Estimated by a model fitted to DFT

Compound	Symmetry	Case	Functional	Remark	Result
ferroelectric orthorhombic HfO2	-	P_O-Sn_Hf complex	surrogate HSE06	shallow levels aren't counted	location of ε(+7/+5) above the valence band edge 1.02 eV
litharge-type SnO	-	interstitial Be next to interstitial Cu	estimated HSE06	shallow levels aren't counted	transition level above valence band (+3/+1) 0.55 eV
silicon	-	Sn on interstitial sites in charge state -1	ML-predicted HSE06	-	migration barrier 0.83 eV
bulk hexagonal BN	-	Al_B-Ta_B complex	ML-predicted HSE06	-	binding energy (positive if they attract) (Al_B(0) + Ta_B(+2) → Al_B–Ta_B(+2)) 0.37 eV
low quartz (SiO2)	-	complex of the K_Si substitutional defect and Ga occupying one Si site at nearest-neighbour separation	ML-HSE06	shallow levels aren't counted	energy of the -3/-4 transition above the valence band top 4.99 eV
hexagonal GaN	-	complex of As at a N site and Te in place of one N atom	surrogate HSE06	-	binding energy (positive if they attract) (As_N(+1) + Te_N(+2) → As_N–Te_N(+3)) 0.55 eV
HfZrO4	Pc	extra, interstitial O atom beside In substituting for Hf, an ordered alloy	surrogate HSE06	shallow levels aren't counted	energy of the -3/-5 transition below the conduction band bottom 0 eV
BeO	-	+3 state of In_int, wurtzite	ML-estimated HSE06	-	migration energy 1.7 eV
wurtzite ZnO	-	Sr_Zn substitution beside a Si_O substitution	surrogate HSE06	shallow levels aren't counted	transition level above valence band (+1/0) 1.42 eV
beta-Ga2O3	C2/m	1NN complex of the K_i defect with Li at a site normally held by Ga	ML-predicted HSE06	-	binding energy (positive if they attract) (Li_Ga(-1) + K_i(+1) → Li_Ga–K_i(0)) 1.17 eV
tetragonal SrTiO3	I4/mcm	nearest-neighbour pair of a single Nb atom replacing Sr and a single C atom replacing O	surrogate HSE06	-	binding energy associated with C_O(+3) + Nb_Sr(+2) → C_O–Nb_Sr(+5) 0.74 eV
4H-SiC	#186	vanadium interstitial neighboring Si-site P	ML-predicted HSE	-	complex binding energy for (P<sub>Si</sub>–vanadium<sub>i</sub>)<sup>3+</sup> from P<sub>Si</sub><sup>1+</sup> + vanadium<sub>i</sub><sup>2+</sup> (positive = bound) -0.86 eV
rutile (TiO2)	-	As on Ti's site next to Mg on Ti's site	ML-predicted HSE06	-	defect-pair binding energy for As_Ti(+1) + Mg_Ti(0) → As_Ti–Mg_Ti(+1) 0.34 eV
zinc-blende CdTe	-	vacancy-mediated N_Te (V_Te partner) carrying total charge +1	surrogate r2SCAN	-	activation energy for migration 1.49 eV
zinc-blende SiGe	-	Mg_Si-Sn_Ge complex, an ordered alloy	surrogate HSE06	-	complex binding energy for total charge -1 0.19 eV
bulk 2H-MoS2	-	C_i-F_i pair	surrogate HSE06	-	stabilization energy of the pair in C_i(+2) + F_i(-1) → C_i–F_i(+1) 1.51 eV
2H-WS2	-	interstitial Cu atom immediately neighbouring a single In atom replacing W	ML-estimated HSE06	shallow levels aren't counted	transition level above valence band (0/-1) 0.07 eV
ZrO2	-	interstitial Ta carrying total charge +2, tetragonal	estimated r2SCAN	-	migration barrier 2.27 eV
zinc-blende BAs	-	vacancy left by a missing As atom immediately neighbouring an extra Mn atom between lattice sites	ML-HSE06	-	binding energy of the complex formed via v_As(-1) + Mn_i(0) → v_As–Mn_i(-1) 2.41 eV
hexagonal GeO2	-	Ag at a Ge site next to Fe at a Ge site	ML-estimated HSE06	-	binding energy (positive if they attract) (Ag_Ge(0) + Fe_Ge(+1) → Ag_Ge–Fe_Ge(+1)) 1.18 eV
zinc-blende ZnSe	-	single Cu interstitial with Fe at an interstitial site as its nearest neighbour	ML-estimated HSE06	-	binding energy for Cu_i(+1) + Fe_i(0) → Cu_i–Fe_i(+1) 0.32 eV
ZB InP	-	nearest-neighbor pair of a P atom at an interstitial site and La substituting for In	estimated HSE06	-	fixed-charge binding energy for La_In(0) + P_i(+2) → La_In–P_i(+2) 0.29 eV
zinc-blende GaSb	-	Mo interstitial carrying total charge +2	ML-HSE06	-	energy barrier for diffusion (excluding formation) 1.23 eV
zinc-blende GaAs	F-43m	one Cl atom in place of a host As atom directly beside the N_As substitutional defect	surrogate HSE06	shallow levels aren't counted	transition level above valence band (+2/+1) 0.88 eV